These calculated values have been blurred a little, so none is exact

approximate HSE06 run on m-HfO2, pair made of a vacant O site and Ca incorporated on the Hf sublattice (remark: at or just beyond a band edge in HSE06) finished: transition level above valence band (-2/-3) = 5.45 eV
approximate HSE06 run on cubic ZnS, vacant S site finished: transition level above valence band (+2/0) = 1.52 eV
approximate HSE06 run on diamond cubic Si (Fd-3m), pair made of a C interstitial and Ga on a lattice site (remark: the host may rearrange around Ga_Si–C_i(+1)) finished: transition level above valence band (+1/0) = 0.55 eV
approximate HSE06 run on m-ZrO2, pair made of Ti incorporated on the Zr sublattice and Mg incorporated on the Zr sublattice (remark: the host may rearrange around Mg_Zr–Ti_Zr(+2); the host may rearrange around Mg_Zr–Ti_Zr(+1)) finished: transition level above valence band (+2/+1) = 0.43 eV
approximate HSE06 run on theta-Al2O3, pair made of a vacant O site and Hf incorporated on the Al sublattice finished: transition level above valence band (+1/0) = 4.27 eV
approximate HSE06 run on ordered Hf0.5Zr0.5O2 (Pc), pair made of Ti incorporated on the Hf sublattice and Mg incorporated on the Hf sublattice, modeled as an ordered alloy finished: transition level above valence band (-3/-4) = 5.44 eV
approximate HSE06 run on 2H-WS2 (P63/mmc), pair made of a vacant W site and N incorporated on the S sublattice (remark: N_S–v_W(-3) may not be converged) finished: transition level above valence band (-2/-3) = 1.77 eV
approximate HSE06 run on 4H-SiC (P63mc), Cl on C's site next to interstitial H finished: transition level above valence band (+1/0) = 1.98 eV
approximate HSE06 run on β-Si3N4, pair made of Mg incorporated on the Si sublattice and Mg incorporated on the Si sublattice (remark: the host may rearrange around Mg_Si–Mg_Si(-1)) finished: transition level above valence band (-1/-2) = 1.14 eV
approximate HSE06 run on alpha-quartz SiO2 (P3221), pair made of N incorporated on the O sublattice and Mg incorporated on the Si sublattice (remark: Mg_Si–N_O can rearrange into a lower defect) finished: transition level above valence band (0/-1) = 3.23 eV
approximate HSE06 run on quartz-type GeO2, pair made of a vacant Ge site and F incorporated on the O sublattice (remark: F_O–v_Ge(+1) can rearrange into a lower defect; F_O–v_Ge can rearrange into a lower defect) finished: transition level above valence band (+1/0) = 3.02 eV
approximate HSE06 run on rhombohedral LaAlO3, H interstitial finished: transition level above valence band (+1/-1) = 4.19 eV
approximate HSE06 run on wurtzite AlN (P63mc), Li on Al's site next to Mg on Al's site finished: transition level above valence band (0/-1) = 0.8 eV
approximate HSE06 run on wurtzite GaN (P63mc), Mn incorporated on the Ga sublattice finished: transition level above valence band (+2/+1) = 0.03 eV